a-SiScAlON (31.69 at.% Si, 2.82 at.% Sc, 0.7 at.% Al, 57.01 at.% O and 7.77 at.% N); an ML model of a learned potential; volumetric mass density: 2.42 g/cm3
a-SiTiMgON (26.8 at.% Si, 8.9 at.% Ti, 1.5 at.% Mg, 42 at.% O and 20.7 at.% N); an ML model of a learned potential; volumetric mass density: 2.88 g/cm3
a-Te-Si-As (22 at.% Si and 13 at.% As, balance Te); an ML model of a learned potential; volumetric mass density: 4.65 g/cm3
a-TeON (34.7 at.% Te, 56.8 at.% O and 8.5 at.% N); an ML model of a learned potential; volumetric mass density: 4.72 g/cm3
amorphous Si60Sc40 oxide; an ML model of a learned potential; volumetric mass density: 2.75 g/cm3
amorphous silicon tantalum magnesium aluminum oxide (Ta/(Si+Ta+Mg+Al) = 0.36, Mg/(Si+Ta+Mg+Al) = 0.12, Al/(Si+Ta+Mg+Al) = 0.06); an ML model of a learned potential; volumetric mass density: 4.27 g/cm3
amorphous silicon magnesium lanthanum aluminum oxide (Mg/(Si+Mg+La+Al) = 0.2, La/(Si+Mg+La+Al) = 0.07, Al/(Si+Mg+La+Al) = 0.06); an ML model of a learned potential; volumetric mass density: 2.70 g/cm3
a-Te-Ga-S-Si (31 at.% Ga, 9 at.% S and 4 at.% Si, balance Te); an ML model of a learned potential; volumetric mass density: 4.88 g/cm3
amorphous Ge13Sb10Se77; an ML model of a learned potential; volumetric mass density: 4.35 g/cm3
a-AlTaON (32.6 at.% Al, 6.2 at.% Ta, 54.4 at.% O and 6.7 at.% N); an ML model of a learned potential; volumetric mass density: 4.13 g/cm3
a-Te-Ga-Ge (12 at.% Ga and 6 at.% Ge, balance Te); an ML model of a learned potential; volumetric mass density: 5.50 g/cm3
amorphous silicon aluminum titanium oxide (Al/(Si+Al+Ti) = 0.26, Ti/(Si+Al+Ti) = 0.04); an ML model of a learned potential; volumetric mass density: 2.30 g/cm3
a-SiSrON (30.4 at.% Si, 10.1 at.% Sr, 36.9 at.% O and 22.6 at.% N); an ML model of a learned potential; volumetric mass density: 3.18 g/cm3
amorphous silicon lanthanum yttrium oxide (La/(Si+La+Y) = 0.4, Y/(Si+La+Y) = 0.13); an ML model of a learned potential; volumetric mass density: 4.52 g/cm3
amorphous Si56La32Sc12 oxynitride with 20% N; an ML model of a learned potential; volumetric mass density: 4.15 g/cm3
a-SiAlON (25.5 at.% Si, 10.9 at.% Al, 55.9 at.% O and 7.6 at.% N); an ML model of a learned potential; volumetric mass density: 2.47 g/cm3
a-Si-Se-Ge-S (36 at.% Se, 8 at.% Ge and 6 at.% S, balance Si); an ML model of a learned potential; volumetric mass density: 3.32 g/cm3
amorphous La41Sc31Si28 oxynitride with 31% N; an ML model of a learned potential; volumetric mass density: 4.81 g/cm3
amorphous Se71La26Al3 oxynitride with 31% N; an ML model of a learned potential; volumetric mass density: 4.52 g/cm3
amorphous Ge37Si7Se56; an ML model of a learned potential; volumetric mass density: 4.33 g/cm3
a-Se-Te-Ge (17 at.% Te and 13 at.% Ge, balance Se); an ML model of a learned potential; volumetric mass density: 4.39 g/cm3
a-AlSiYSrON (15.3 at.% Al, 13.3 at.% Si, 6.4 at.% Y, 5.2 at.% Sr, 50.1 at.% O and 9.6 at.% N); an ML model of a learned potential; volumetric mass density: 3.44 g/cm3
amorphous magnesium aluminum silicon oxide (Al/(Mg+Al+Si) = 0.23, Si/(Mg+Al+Si) = 0.1); an ML model of a learned potential; volumetric mass density: 2.87 g/cm3
amorphous As24Ge21Ga7Se48; an ML model of a learned potential; volumetric mass density: 4.48 g/cm3